{"compound": "cubic Ba₃Pd₄Cu₄", "space_group": "I4̄3m", "method": "ML-r²SCAN", "unscreened plasma frequency [eV]": 2.2}
{"compound": "orthorhombic ErNiP", "space_group": "Pnma", "method": "ML-r²SCAN", "unscreened plasma frequency [eV]": 1.3}